Approximate values from a learned model for real and hypothetical materials (not first-principles results):

Crystal	Space group	System	Functional	Result
Ba₃LaTa₃O₁₂	R3m	-	ML-DFT (r2SCAN)	predicted least direct gap slope with log volume -1.72 eV
GaSiAsO₅	P1̄	absolute temperature 300 K	ML-DFT (r2SCAN)	four phonon percent of heat carrying phonons scattering 11.0
Mn2Tl3Sn3F12	P3m1	-	ML-r²SCAN+U+rVV10	largest spin moment within a sphere 4.22 μB
Zr₂CAs	P6₃/mmc	-	ML-r²SCAN+rVV10	permittivity at 633 nm (ε1) 8.9
PdGe2	Cmce	-	ML-DFT (r2SCAN)	interband ε2 (2 eV) 26.2
ordered In₀.₈₇₅Al₀.₁₂₅P	F4̄3m	neutral vacancy on the P sublattice, at the P-rich extreme	ML-r²SCAN+rVV10	unrelaxed formation energy 3.36 eV
Zr₄GaC₂As	P6̄m2	-	ML-DFT (r2SCAN)	absorption of a small sphere in water (700 to 1350 nm) 6.46 μm²/μm³
AgTeSr	Pmn21	-	ML-DFT (r2SCAN)	reflectance (450 nm) 32.3 %
ScTiCu₄ZnGa	P6̄m2	-	ML-DFT (r2SCAN)	interband ε2 (1.25 eV) 22.9
RbLaAlAgF10	P-1	-	ML-DFT (r2SCAN)	electron density of states mass 16.0 m_e
Sc₆Ge₃TeSe₂	C2/m	-	ML-r²SCAN+rVV10	wavelength (dip in reflectance) 505 nm
RbCu₂AuS₂	C2/m	-	ML-r²SCAN+rVV10	predicted least direct gap slope with log volume 1.97 eV
CsMnNb₄Cr₃O₂₀	I2₁2₁2₁	-	ML-r²SCAN+U	electron density of states mass 7.1 m_e
interface of magnesium sulfide with GaAs₀.₉₃₇₅Sb₀.₀₆₂₅ on GaAs(110)	-	-	ML-HSE06+SOC	predicted second layer's gap 1.13 eV
SrMn₃Po₃Te₂	C2/c	-	ML-r²SCAN shifted to the HSE06 gap	direct absorption at 589 nm 4.8 per μm
La6Sb3Bi2Te	C2/m	-	ML-r²SCAN+rVV10	bulk over shear modulus 1.74